Output of a DFT surrogate for real and hypothetical materials (not first-principles results).

| Crystal | Space group | Case | Theory | Remark | (0/-1) acceptor level above the valence band [eV] |
|---|---|---|---|---|---|
| GaAlAs2 | I-42d | substitutional Mn on the Ga site (Mn_Ga) | ML-r²SCAN with HSE06 band edges | further charges may be stable | 0.37 |
| RhP2 | P21/c | substitutional C on the P site (C_P) | ML-r²SCAN with HSE06 band edges | further charges may be stable | 0.04 |
| Li3Al2GaO6 | Pna21 | substitutional vanadium on the Li site | ML-r²SCAN+rVV10 with HSE06 band edges | further charges may be stable | 5.54 |
| AgZnInSe3 | Cm | substitutional N on the Se site (N_Se) | ML-DD-RSH-CAM | further charges may be stable | 0.14 |
| β-FeSi2 | - | substitutional N on the Si site (N_Si) | ML-r²SCAN with HSE06 band edges | further charges may be stable | 0.83 |
| Al2O3 | R-3c | substitutional Hf on the Al site (Hf_Al) | ML-r2SCAN | further charges may be stable | 7.51 |
| AlOF | P21/c | native F interstitial (F_i) | ML-HSE06 | further charges may be stable | 1.93 |
| MgNiO2 | Imma | Mn on Ni's site | ML-DD-RSH-CAM | further charges may be stable | 5.18 |
| BeSiAsP | I212121 | P monovacancy (V_P) | ML-r²SCAN with HSE06 band edges | further charges may be stable | 1.43 |
| Ag2InAlO4 | P-3m1 | substitutional Mg on the In site (Mg_In) | ML-r²SCAN with HSE06 band edges | further charges may be stable | 0.35 |
| La2SiGeO7 | P21 | Nb on Si's site | ML-r²SCAN with HSE06 band edges | further charges may be stable | 4.85 |
| NaErTe2 | R-3m | substitutional Sr on the Na site (Sr_Na) | ML-HSE06 | further charges may be stable; 4f levels left out | 2.11 |
| RbScSiO4 | Pna21 | antisite Sc on the Si sublattice (Sc_Si) | ML-HSE06 | further charges may be stable | 1.30 |
| MgWO4 | P2/c | substitutional Nb on the W site (Nb_W) | ML-r²SCAN with HSE06 band edges | further charges may be stable | 1.11 |
| Zn3P2 | Ia-3 | substitutional Sn on the P site (Sn_P) | ML-HSE06 | further charges may be stable | 0.22 |
| BAs | F-43m | native As interstitial (As_i) | ML-DD-RSH-CAM | further charges may be stable | 1.12 |
| InAl2As3 | Pn-3m | antisite Al on the In sublattice (Al_In) | ML-r²SCAN with HSE06 band edges | further charges may be stable | 2.10 |
| PbGe3O7 | P21/m | substitutional Al on the Ge site (Al_Ge) | ML-HSE06 | further charges may be stable | 0.62 |
| MgZn2Se3 | Cc | substitutional Al on the Mg site (Al_Mg) | ML-r²SCAN with HSE06 band edges | further charges may be stable | 2.96 |
| BaLaF5 | C2/c | substitutional Mg on the La site (Mg_La) | ML-r²SCAN with HSE06 band edges | further charges may be stable | 2.68 |
| GeTe | R3m | substitutional Al on the Ge site (Al_Ge) | ML-HSE06 | further charges may be stable | 0.30 |
| Sn8Te3Se4S | Amm2 | substitutional N on the Te site (N_Te) | ML-DD-RSH-CAM | further charges may be stable | 0.00 |
| Ni2TiO4 | P4322 | substitutional Cl on the O site (Cl_O) | ML-HSE06 | further charges may be stable | 3.54 |
| Sr2Zn2O2SeTe | P-1 | Se monovacancy (V_Se) | ML-r²SCAN with HSE06 band edges | further charges may be stable | 2.54 |